# Neural-network predictions (not simulated directly)

We ran ML-r2SCAN+rVV10 on the (011̄2) facet of Zr₂HfN₂ in P3̄m1 and found that its work function φ is 3.1 eV.
When Fm3̄m ScSb(100) on top of Fd3̄m MgAl₂O₄(110) is calculated with ML-r2SCAN+rVV10 (remark: this method failed a lab check), the interfacial work of separation is 1.1 J/m².
When Y₂Se₂S in P1̄ is calculated with ML-HSE06+D3, the ε(0) is 14.
When In₅AgS₈ in Cm is calculated with ML-r2SCAN+rVV10, without spin-orbit coupling, averaged at 300 K, over all directions, the avg. mh* is 1.2 m₀.